* Mn2Tl3CdH9O11 (R-3): ML-HSE06 predicted band gap Eg 2.89 eV
* K2Li2SnPbO6 (R-3, #148): ML-HSE06 predicted band gap Eg 3.52 eV
* CsIn (P-1, #2): ML-HSE06 predicted band gap Eg 0.14 eV
* LiMnTiF6 (P321, #150): ML-HSE06 predicted band gap Eg 3.29 eV
* Sc7Ag2S2 (Imm2, #44): ML-HSE06 predicted band gap Eg 0.00 eV
* RbCaPtSb4 (P2_1/m, #11): ML-HSE06 predicted band gap Eg 0.00 eV
* Ca3YV4O12 (Pm): ML-HSE06 predicted band gap Eg 1.40 eV
* BaSr(O2)2 (P4/mmm): ML-HSE06 predicted band gap Eg 4.01 eV
* Na5Li10Br2NO18 (Cmm2, #35): ML-HSE06 predicted band gap Eg 3.42 eV
* Sr8LuMn15Sb16 (Cm, #8): ML-HSE06 predicted band gap Eg 0.47 eV
* NaCa2(SO4)2(OH) (P3_121, #152): ML-HSE06 predicted band gap Eg 7.45 eV
* Hf3Cd12Se5S13 (I-42m, #121): ML-DD-RSH-CAM with spin-orbit coupling predicted band gap Eg 2.98 eV
* RbKInBi (Pbcm, #57): ML-HSE06 predicted band gap Eg 0.51 eV
* CaCdS2 (P3m1, #156): ML-HSE06 predicted band gap Eg 2.85 eV
* MnCuH (P4/nmm): ML-HSE06 predicted band gap Eg 0.00 eV
* Cs3ScSb2 (Ibam): ML-GW (G0W0@HSE06) predicted band gap Eg 1.87 eV
* Zr2Al5Pd3WAu2 (C2, #5): ML-HSE06 predicted band gap Eg 0.00 eV
* Be9O2F14 (P-3, #147): an ML model of an optimally tuned hybrid with spin-orbit coupling predicted band gap Eg 11.26 eV
* C6H4N3NaO3S (P2_1/c, #14): ML-HSE06 predicted band gap Eg 4.31 eV
* ScTi6Mn8AlH2 (P4/mmm, #123): ML-HSE06 predicted band gap Eg 0.00 eV
* Ag2TiTeO6 (R3, #146): ML-HSE06 predicted band gap Eg 2.37 eV
* Sr4As2Sn (R-3m, #166): ML-HSE06+D3 predicted band gap Eg 0.23 eV
* Na8ZnHg7Sb8 (P6_3/mmc, #194): ML-HSE06 predicted band gap Eg 0.05 eV
* Sr5CaRu3H18 (P3m1, #156): ML-GW (G0W0@HSE06) predicted band gap Eg 4.25 eV
* Rb3BiF6 (Cmm2, #35): ML-PBE0 predicted band gap Eg 6.76 eV
* Tl2Pb3ThTe6 (C2/m): ML-HSE06 predicted band gap Eg 1.43 eV
* Cr15Sb16O84(SeO4) (R3m, #160): ML-HSE06 predicted band gap Eg 3.37 eV
* SrY6PdWO16 (P312, #149): ML-HSE06 predicted band gap Eg 1.69 eV
* Fr2PuF6 (Pc, #7): ML-HSE06 predicted band gap Eg 4.00 eV
* CdCr(VO4)2 (C2/m, #12): ML-HSE06 predicted band gap Eg 2.34 eV
* LaTiO3Br (C2/m, #12): an ML model of an optimally tuned hybrid with spin-orbit coupling predicted band gap Eg 5.35 eV
* B2SbAs (I-42d, #122): ML-HSE06+D3 predicted band gap Eg 1.50 eV